# Predictions of a model fitted to DFT for possibly hypothetical materials

When Sc3Al in Pmmm is calculated with ML-DFT (r2SCAN), the interband ε2 (3 eV) is 10.0.
We ran ML-DFT (r2SCAN) on Y2Zr4Ga3Ge in P-4m2, No. 115 and found that its interband ε2 (3 eV) is 12.3.